ML estimates for real and hypothetical materials (not calculations).

Within ML-r2SCAN, Ca14Y2Si29Te21Au10 (P21/m) is found to have a heat of formation of -0.70 eV per atom. Within ML-r2SCAN+rVV10, amorphous Zr63Hf21Nb16 oxide (remark: a learned potential made the glass) is found to have a density ρ of 6.22 g/cm^3. Within ML-r2SCAN, KCa<sub>5</sub>ZnAs<sub>4</sub>H<sub>3</sub>O<sub>18</sub> (P-1, no. 2) is found to have an estimated energy band gap of 4.52 eV. Within ML-r2SCAN with HSE06 band edges, BAs(110) covered by Hf<sub>2</sub>Si (remark: this method failed a lab check) is found to have an E<sub>c</sub> − E<sub>F</sub> at the interface of 1.32 eV. a (311)-oriented CaLu<sub>2</sub>O<sub>4</sub> surface (Fd-3m, no. 227) was studied in ML-r2SCAN, where its surface energy per unit area equals 1.46 J m⁻². NiSc<sub>7</sub>I<sub>12</sub> (R-3, no. 148) was studied in ML-r2SCAN+rVV10, where its valence-band hole effective mass equals 4.5 mₑ. Within ML-r2SCAN+rVV10, a-Sn<sub>0.57</sub>Ge<sub>0.24</sub>Si<sub>0.19</sub>O<sub>2</sub> (remark: a learned potential made the glass) is found to have a density ρ of 5.13 g/cm^3. Within ML-r2SCAN+rVV10, amorphous silicon magnesium calcium boron oxynitride (Mg/(Si+Mg+Ca+B) = 0.31, Ca/(Si+Mg+Ca+B) = 0.19, B/(Si+Mg+Ca+B) = 0.16, N/(N+O) = 0.05) (remark: a learned potential made the glass) is found to have a Young's modulus (Y) of 83 GPa. Within ML-r2SCAN, a neutral Ta vacancy in Ba2AgZn4Ta3 (P-4m2) (Ta-rich) is found to have an E<sub>form</sub> of 1.26 eV. a (010)-oriented Rb<sub>2</sub>USi<sub>4</sub>O<sub>12</sub> surface (P-1, no. 2) was studied in ML-r2SCAN, where its ionization energy equals 5.78 eV. a (131)-oriented BaCa<sub>5</sub>O<sub>6</sub> surface (C2/m, no. 12) was studied in ML-r2SCAN, where its ionization energy equals 3.87 eV. Within ML-r2SCAN, ZrVCr (Imma, no. 74) is found to have a B<sub>0</sub> of 99 GPa. Interstitial Te in ordered MgTe<sub>0.5</sub>Se<sub>0.5</sub> (P3m1, no. 156) was studied in ML-DD-RSH-CAM (remark: further charges may be stable), where its transition level ε(+/0) measured from the VBM equals 0.92 eV. K<sub>3</sub>Sr<sub>10</sub>Hg<sub>3</sub>Rh<sub>6</sub>Pb<sub>5</sub> (I4/mcm, no. 140) was studied in ML-r2SCAN, where its plasma frequency ω<sub>p</sub> equals 1.71 eV. an amorphous Zr<sub>0.8</sub>Lu<sub>0.2</sub>O<sub>1.9</sub>/InAlAs<sub>2</sub> stack was studied in ML-r2SCAN with hybrid band edges (remark: a learned potential made the glass; this method failed a lab check), where its electron tunneling barrier equals 1.46 eV. ScZrRuO6 (P42nm) was studied in ML-r2SCAN+U, where its shear modulus equals 88 GPa. A Zr-for-Sb substitution in antimony tritelluride (C2/m, no. 12) (at the chemical potential limit most favorable to the defect) was studied in ML-r2SCAN+rVV10 with HSE06 band edges (remark: further charges may be stable), where its formation energy (E<sub>F</sub> = E<sub>g</sub>/2) equals 0.55 eV. Within ML-r2SCAN, V<sub>3</sub>Mo<sub>3</sub>Ge<sub>2</sub>Si (P-62m, no. 189) is found to have a resistivity ρ at 300 K of 142 μΩ·cm. diamond(001) covered by CrB was studied in ML-r2SCAN with HSE06 band edges (remark: this method failed a lab check), where its E<sub>c</sub> − E<sub>F</sub> at the interface equals 4.27 eV. Within ML-r2SCAN+rVV10, a-Si<sub>0.67</sub>B<sub>0.14</sub>Ti<sub>0.1</sub>Sr<sub>0.09</sub>O<sub>1.84</sub> (remark: a learned potential made the glass) is found to have a formation energy of -2.98 eV per atom. Within ML-r2SCAN, cadmium in iridium at 500 K is found to have an intergranular segregation free energy of -0.83 eV. Within ML-r2SCAN, a-Sn<sub>0.41</sub>Al<sub>0.29</sub>W<sub>0.23</sub>Ca<sub>0.07</sub>O<sub>2.015</sub> (remark: a learned potential made the glass) is found to have a zero-frequency dielectric constant of 11.9. Within ML-r2SCAN, Mg<sub>2</sub>Pt<sub>5</sub>Cd (Pm, no. 6) is found to have a heat of formation of -0.62 eV per atom. Within ML-r2SCAN+rVV10, amorphous aluminum hafnium silicon barium oxynitride (Hf/(Al+Hf+Si+Ba) = 0.24, Si/(Al+Hf+Si+Ba) = 0.13, Ba/(Al+Hf+Si+Ba) = 0.09, N/(N+O) = 0.48) (remark: a learned potential made the glass) is found to have a density ρ of 5.23 g/cm^3.